Estimates, from a fitted model

Columns: ML-estimated band-gap energy [eV]; ML-estimated melting point [K]; ML-estimated Debye temperature [K]; ML-estimated thermal conductivity k [W/(m K)]; ML-estimated atomic volume Ω [Å³]
Ba<sub>3</sub>HfTi<sub>1.9</sub>Si<sub>0.1</sub>O<sub>9</sub> | 3.23 2200 469 3.32 13.43
Si<sub>0.02</sub>Ge<sub>0.98</sub>O<sub>2</sub> | 4.87 1400 469 21.5 12.09
BaNb<sub>2</sub>V<sub>2</sub>O<sub>11</sub> | 2.09 1600 378 2.17 14.98
monoclinic Cd<sub>2</sub>As<sub>1.8</sub>P<sub>0.2</sub>O<sub>7</sub> (C2/m, no. 12) | 3.94 1300 347 3.28 13.31
Sr<sub>2</sub>TmInAg<sub>2</sub>S<sub>6</sub> | 2.30 1400 257 0.68 22.6
Se<sub>0.08</sub>S<sub>0.92</sub> | 2.45 370 181 1.58 25.7
Ga4SnO7 | 4.02 1600 367 3.78 14.04
Ag<sub>2.4</sub>GdH<sub>0.6</sub>O<sub>3</sub> | 2.34 1300 231 1.12 13.98
Ho<sub>2</sub>Se<sub>3</sub> | 2.01 1900 228 1.98 27.1
orthorhombic Ca<sub>2</sub>InSbSe<sub>5</sub> (Cmc2<sub>1</sub>, no. 36) | 1.82 1200 219 0.73 26.6
Tl<sub>2</sub>Sn(YS<sub>3</sub>)<sub>2</sub> | 1.95 1300 216 0.90 25.7
La<sub>4</sub>Ge<sub>3</sub>I<sub>6</sub>O<sub>6</sub> | 3.01 1300 185 1.67 25.7
In<sub>0.94</sub>Al<sub>0.06</sub>As | 0.55 1200 247 9.8 27.5
Br3C | 3.72 270 126 1.53 28.8
cubic Cd<sub>0.7</sub>Mn<sub>0.3</sub>Te (F-43m, no. 216) | 1.96 1200 157 1.92 33.0
Bi<sub>1.98</sub>Sb<sub>0.02</sub>S<sub>3</sub> | 1.28 1000 193 0.81 25.1
RhAsSe | 1.03 1600 377 10.5 17.35
Sc<sub>2</sub>H<sub>6</sub>S<sub>3</sub>O<sub>12</sub> | 6.43 800 402 2.60 11.17
GaP<sub>0.27</sub>Sb<sub>0.73</sub> | 0.96 1100 302 8.1 26.0
EuLi<sub>2</sub>Ta<sub>2</sub>O<sub>7</sub> | 2.55 1700 448 2.17 11.72
CsTi<sub>3</sub>SbS<sub>2</sub>O<sub>14</sub> | 3.11 1200 386 1.51 14.01
In1.89Ga0.11HgSe4 | 1.41 1100 173 1.11 27.9
La0.9Y0.1N | 1.48 2100 365 2.59 18.10
Al<sub>0.05</sub>TlGa<sub>0.95</sub>S<sub>2</sub> | 2.72 1000 186 0.78 24.3